Surrogate-model predictions

Crystal & Symmetry & System & Functional & Result \\
\hline
CaF$_2$ & Fm$\bar{3}$m & complex of Al incorporated on the Ca sublattice and a Ca vacancy & ML-HSE06 hybrid DFT & pairing energy (positive = bound) for Fermi level in the middle of the gap 1.09 eV \\
zinc-blende InP & F-43m & Be on In's site next to Na on In's site & surrogate HSE06 hybrid DFT & pairing energy (positive = bound) for Be$_{In}^{-1}$ + Na$_{In}^{-2}$ ⇌ (Be$_{In}$-Na$_{In}$)$^{-3}$ -0.44 eV \\
β-Ga$_2$O$_3$ & - & diffusion of interstitial Sb, q = +1 & estimated HSE06 hybrid DFT & migration barrier 0.58 eV \\
Cu$_2$O & Pn$\bar{3}$m & complex of N incorporated on the O sublattice and W incorporated on the Cu sublattice & ML-estimated HSE06 hybrid DFT & pairing energy (positive = bound) for Fermi level at the valence band maximum 0.45 eV \\